Estimates, from a fitted model

# ML-estimated elastic stiffness constant C44 [GPa]; ML-estimated bulk modulus [GPa]; ML-estimated enthalpy of formation ΔH_f [eV/at.]
Fe2Re is 151 257 0.00
cerium dodecaboride [#225] is 192 224 -0.37
Ag0.9Sb0.1 is 31.6 89 -0.01
S4ScTa is 12.7 42.3 -1.51
AlCsH7Pr is 14.7 29.2 -0.40
Br3CoK is 5.4 17.1 -1.25
O6ScY3 is 75 156 -3.96
Ag0.928Na2.05Rb0.02YCl6 [#148] is 8.3 22.1 -2.04
Sc0.95Eu0.05 is 29.0 54 -0.12
Ga4La9 is 22.6 41.6 -0.45
Br6S [#229] is 5.2 8.3 -0.09
S10V11 is 117 120 -1.11
BaF3Na is 28.7 55 -3.71
K2O11Ta4 is 61 129 -2.98
Mg0.9Sn0.1 is 20.4 37.3 -0.10
Pd0.94Cu0.06 [#225] is 77 189 -0.02
K3ScP0.84As1.16O8 is 33.9 61 -2.57
CuF3Li is 36.2 56 -2.37
Br6K2S is 9.4 16.4 -0.91
Lu2CoGa7.2As0.8 is 48.1 92 -0.51
Eu2Au5Cl21 is 6.2 15.1 -0.92
In6LuV6 is 61 114 -0.15
AsNiOSm [#129] is 41.4 103 -1.95
Fe0.1V0.9RhO4 is 63 140 -1.74